R-3 NaBiO3(0001) on I4/m Ti5Te4(110); ML-r2SCAN+rVV10 (remark: this method failed a lab check); work of interfacial separation: 2.6 J/m²
Ga$_{4}$SnAs$_{2}$Te in I-42m, No. 121, H interstitial (H$_{i}$); an ML model of the study of a defect (r2SCAN+rVV10, against HSE06's band edges) (remark: further charges may be stable); defect formation energy (DFE) with E$_{F}$ at the center of the band gap, under defect-favoring growth conditions: 1.8 eV
NiY$_{2}$S$_{4}$ in Fd-3m, No. 227, one nickel and one yttrium atom with their lattice sites swapped, charge: 0; ML-r²SCAN; site-exchange energy for two neighboring atoms: 1.7 eV
Pb(110)/ML GaTe junction; ML-r2SCAN+rVV10; unrelaxed separation energy per unit area: 0.3 J/m²
ZrSiS/ML PbI$_{2}$ junction; ML-r2SCAN+rVV10; unrelaxed separation energy per unit area: 0.2 J/m²
Zr$_{3}$Ta in P6$_{3}$/mmc, No. 194; ML-r²SCAN; plasma energy: 4.0 eV
amorphous Al$_{0.6}$Ge$_{0.4}$O$_{1.7}$ deposited on GaAs; ML-r2SCAN with hybrid band edges (remark: a learned potential made the glass; this method failed a lab check); CBO (insulator relative to the semiconductor): 1.4 eV
Pa-3 CuS$_{2}$(110)/P-3m1 CaMg$_{2}$As$_{2}$(10-11) interface; ML-r2SCAN+rVV10 with HSE06 band edges (remark: this method failed a lab check); n-type barrier height: 1.7 eV
a-Si–C–O (27 at.% Si, 69 at.% C and 4 at.% O, ρ = 2.287 g/cm³); ML-r2SCAN+rVV10 (remark: a learned potential made the glass); elastic modulus: 178 GPa
junction between Al$_{0.125}$Ga$_{0.875}$As$_{0.8125}$Sb$_{0.1875}$ and ZnSe, coherently strained to (110)-oriented ZnSe; ML-HSE06 + spin-orbit coupling (remark: this method failed a lab check); ΔE$_{c}$ (second layer relative to the first layer): -0.1 eV
a-Ba–Te–Se (39 at.% Ba, 25 at.% Te and 36 at.% Se); ML-r2SCAN+rVV10 (remark: a learned potential made the glass); ΔE$_{f}$: -1.4 eV atom⁻¹
Mg$_{6}$Hg$_{2}$As$_{2}$Se$_{11}$ in Pm, No. 6; ML-r2SCAN+rVV10; estimated bandgap energy: 1.2 eV